Machine-learned estimates follow: all values approximate what the named method would give, and none is a calculation or measurement. Some random noise has been added.

The ML-r²SCAN solute segregation energy (energy with the dopant at its preferred interface site less that with it in the semiconductor) for a single boron interstitial at the buried interface of Co-covered Si (001) (remark: an idealized interface) is -4.1 eV.
Within the ML-r²SCAN approximation, the segregation energy per atom (most stable interface position minus a position inside the semiconductor) for interstitial iron at the interface of Ge (001) with an overlayer of Mg (hcp) (remark: an idealized interface) takes the value about -1.75 eV.
Note on the Os/Si (001) heterointerface hosting one tin atom in place of a host Si atom (remark: an idealized interface): segregation energy (energy change on moving the dopant from inside the semiconductor to its most stable interface site) with ML-r²SCAN is -0.88 eV.
With the ML-r²SCAN functional, the interfacial segregation energy (energy at the preferred interface site, taking the semiconductor interior as zero) for interstitial titanium at the interface of TiB (relaxed from COD 9008946) on Si (001) (remark: an idealized interface) works out to -3.0 eV.
Estimated segregation energy (minimum dopant energy over interface sites minus its energy within the semiconductor) for a single iron interstitial at the interface that SiGe (001) forms with Ca₅Ge₃ (remark: an idealized interface) (ML-r²SCAN): -0.5 eV.
Estimated minimum segregation energy (interface minus semiconductor interior, at the most favourable site) for an extra sulfur atom between lattice sites at the interface that SiGe (001) forms with a-ScTaO₄ (remark: an idealized interface; a learned potential made the glass) (ML-r²SCAN): about -2.4 eV.
Applied to antimony on the Si sublattice where Lu meets Si (001) (remark: an idealized interface), ML-r²SCAN gives the segregation energy (dopant energy at the best interface site minus that inside the semiconductor) as -0.82 eV.
We report the ML-r²SCAN interfacial segregation energy for substitutional tellurium on the Si site at the buried interface of HfH₂-covered Si (111) (remark: an idealized interface) as -2.28 eV.
As for carbon at an interstitial site in the interfacial region of EuSi₂/Si (110) (remark: an idealized interface), the segregation energy (final minus initial energy as the dopant leaves the semiconductor interior for the best interface site) with ML-r²SCAN comes out at -2.9 eV.
Note that the ML-r²SCAN segregation energy per dopant atom for interstitial sulfur at the junction of a-Ga₂O₃ and Si (001) (remark: an idealized interface; a learned potential made the glass) is about -2.72 eV.
Within the ML-r²SCAN approximation, the solute segregation energy (energy with the dopant at its preferred interface site less that with it in the semiconductor) for an interstitial carbon atom in the interfacial region of RhSi/Si (110) (remark: an idealized interface) takes the value -2.6 eV.
The value we adopt for the ML-r²SCAN solute segregation energy (energy with the dopant at its preferred interface site less that with it in the semiconductor) of an interstitial tungsten atom at the buried interface of NbPt₂-covered Si (110) (remark: an idealized interface) is about -1.53 eV.
Method: ML-r²SCAN; property: segregation energy; structure: the zirconium interstitial at the Si (110) face beneath a layer of TiB (relaxed from COD 9008946) (remark: an idealized interface); value: -2.3 eV.
